All values below are estimates from a machine-learned model of what the named method would give, not calculations or measurements. Some random noise has been added.

For a Ni dopant on a Si site next to an interstitial Fe atom in ZrSiO4 (#141), the ML-predicted HSE06 pair binding energy (neutral defects, isolated defects minus complex) is 6.1 eV.
Density functional theory with ML-predicted HSE06 puts the Eb for neutral defects (> 0 is attractive) for the Au-vacancy pair (Au(i)–Vac(Ga)) in beta-gallia at 6.21 eV.
Using ML-predicted HSE06, we find that the binding energy (positive if they attract) (between neutral defects) for a Si dopant on an O site adjacent to a W interstitial defect (Si_{O}–W_{i}) in corundum (Al2O3) is 5.04 eV.
The value we adopt for the ML-predicted HSE06 binding energy of the complex (positive = bound) for neutral defects of Si on O's site next to interstitial Ti in ceria (CeO2) (Fm-3m) is about 1.8 eV.
Note that the ML-predicted HSE06 pairing energy (neutral pair from neutral constituents, energy cost of separating the pair) for a hafnium–hydrogen defect pair (Hfᵢ–H_{N}) in gallium nitride (GaN) is 1.6 eV.
ML-predicted HSE06 association energy (neutral defects, energy cost of separating the pair) for the La-Ag pair (La_W–Agᵢ) in 2H-WSe₂: 2.0 eV.
ML-predicted HSE06 predicts the association energy for neutral pair from neutral constituents (energy cost of separating the pair) for the Hf–Zn complex (Hf_Si–Zn_i) in beta-silicon nitride to be 1.10 eV.
For a system consisting of the carbon–bismuth complex (CO–BiO) in cubic Y₂O₃ (Ia-3), the ML-predicted HSE06 E_bind (neutral pair from neutral constituents, > 0 is attractive) is 2.43 eV.
According to ML-predicted HSE06, the binding energy of the complex (neutral pair from neutral constituents, isolated defects minus complex) for a substitutional Mg impurity at the Hf site next to a substitutional Br impurity at the O site in orthorhombic HfO2 (No. 29) equals 6.12 eV.
For substitutional beryllium on the magnesium site next to substitutional iron on the magnesium site in B1 MgO, we find the ML-predicted HSE06 pair binding energy (neutral pair from neutral constituents, positive means attraction) to be 0.9 eV.
